| Compound | Method | VBO (HfZrO4 − Cu2HgGeS4) [eV] |
|---|---|---|
| P-1 HfZrO4(001) [baddeleyite (001)] on I-42m Cu2HgGeS4(001) | ML-r²SCAN+rVV10 with HSE06 band edges | -2.79 |